Output of a DFT surrogate for possibly hypothetical materials.

the O-terminated diamond(100)–AuGa interface was studied in ML-r2SCAN with HSE06 band edges (remark: this method failed a lab check), where its electron barrier equals 3.40 eV.
the β-Ga2O3(100)–ScB12 interface was studied in ML-r2SCAN with HSE06 band edges (remark: this method failed a lab check), where its electron barrier equals 0.11 eV.
Within ML-r2SCAN with HSE06 band edges, the AlGaN2(0001)–Pt3In interface (remark: this method failed a lab check) is found to have an electron barrier of 2.14 eV.
the Si(111)–Sc5Si3 interface, with segregated Te was studied in ML-r2SCAN with HSE06 band edges (remark: this method failed a lab check), where its electron barrier equals 0.20 eV.
the CdS(0001)–La2Ni3 interface was studied in ML-r2SCAN with HSE06 band edges (remark: this method failed a lab check), where its electron barrier equals -0.43 eV.
SrGe on O-terminated diamond(110) was studied in ML-r2SCAN with HSE06 band edges (remark: this method failed a lab check), where its electron barrier equals 2.52 eV.
Within ML-r2SCAN with HSE06 band edges, the CdSe(10-10)–Rh interface (remark: this method failed a lab check) is found to have an electron barrier of -0.04 eV.
Within ML-r2SCAN with HSE06 band edges, ScIr2 on Si(111), with segregated Ga (remark: this method failed a lab check) is found to have an electron barrier of 0.59 eV.
Within ML-r2SCAN with HSE06 band edges, the InGaAs2(001)–TaS2 interface (remark: this method failed a lab check) is found to have an electron barrier of 0.00 eV.
Within ML-r2SCAN with HSE06 band edges, the α-Ga2O3(0001)–HfPt3 interface (remark: this method failed a lab check) is found to have an electron barrier of 0.85 eV.
Hf2Ga3 on β-Ga2O3(-201) was studied in ML-r2SCAN with HSE06 band edges (remark: this method failed a lab check), where its electron barrier equals -0.19 eV.
Within ML-r2SCAN with HSE06 band edges, the Si(100)–Ta2Ni interface, with segregated Sb (remark: this method failed a lab check) is found to have an electron barrier of 0.41 eV.
Within ML-r2SCAN with HSE06 band edges, the Si(111)–ZrB12 interface, with segregated Mo (remark: this method failed a lab check) is found to have an electron barrier of 0.43 eV.
Within ML-r2SCAN with HSE06 band edges, the diamond(110)–Pd2Ge interface (remark: this method failed a lab check) is found to have an electron barrier of 4.09 eV.
Within ML-r2SCAN with HSE06 band edges, the Ge(110)–Mg2Y interface (remark: this method failed a lab check) is found to have an electron barrier of 0.53 eV.
the Si(110)–Ag3In interface, with segregated Ba was studied in ML-r2SCAN with HSE06 band edges (remark: this method failed a lab check), where its electron barrier equals 0.65 eV.
the CdS(0001)–YPt2 interface was studied in ML-r2SCAN with HSE06 band edges (remark: this method failed a lab check), where its electron barrier equals -0.34 eV.
Within ML-r2SCAN with HSE06 band edges, the c-BN(110)–La5Si3 interface (remark: this method failed a lab check) is found to have an electron barrier of 2.30 eV.
the Si(110)–Co2Si interface, with segregated B was studied in ML-r2SCAN with HSE06 band edges (remark: this method failed a lab check), where its electron barrier equals 0.63 eV.
Within ML-r2SCAN with HSE06 band edges, the ZnS(001)–RhBi interface (remark: this method failed a lab check) is found to have an electron barrier of 1.72 eV.
the InAlP2(001)–IrSn2 interface was studied in ML-r2SCAN with HSE06 band edges (remark: this method failed a lab check), where its electron barrier equals 1.23 eV.
the β-Ga2O3(100)–IrGa interface was studied in ML-r2SCAN with HSE06 band edges (remark: this method failed a lab check), where its electron barrier equals 0.51 eV.
Within ML-r2SCAN with HSE06 band edges, the c-BN(001)–ScB12 interface (remark: this method failed a lab check) is found to have an electron barrier of 3.05 eV.
the Ge(111)–HfMo2 interface was studied in ML-r2SCAN with HSE06 band edges (remark: this method failed a lab check), where its electron barrier equals 0.47 eV.
Within ML-r2SCAN with HSE06 band edges, the Si(110)–ZrCu5 interface, with segregated P (remark: this method failed a lab check) is found to have an electron barrier of 0.32 eV.
Within ML-r2SCAN with HSE06 band edges, WRh3 on InGaP2(110) (remark: this method failed a lab check) is found to have an electron barrier of 0.85 eV.
Within ML-r2SCAN with HSE06 band edges, the 6H-SiC(0001)–RhPb interface (remark: this method failed a lab check) is found to have an electron barrier of 1.09 eV.
ZrRh3 on β-Ga2O3(001) was studied in ML-r2SCAN with HSE06 band edges (remark: this method failed a lab check), where its electron barrier equals 0.23 eV.
Within ML-r2SCAN with HSE06 band edges, the diamond(111)–Y5Si3 interface (remark: this method failed a lab check) is found to have an electron barrier of 4.03 eV.
Within ML-r2SCAN with HSE06 band edges, CoAl on 4H-SiC(000-1) (remark: this method failed a lab check) is found to have an electron barrier of 1.10 eV.
Within ML-r2SCAN with HSE06 band edges, ScIr2 on β-Ga2O3(100) (remark: this method failed a lab check) is found to have an electron barrier of 0.25 eV.
the Cd2SeTe(110)–Zr6FeAl2 interface was studied in ML-r2SCAN with HSE06 band edges (remark: this method failed a lab check), where its electron barrier equals -0.34 eV.